Surrogate-model predictions

| formula | symmetry | case | functional | remark | (+/0) charge transition level below the CBM [eV] |
|---|---|---|---|---|---|
| 4H-SiC | P63mc | As on C's site next to a vacancy of C | surrogate HSE06 | shallow levels aren't counted | 1.04 |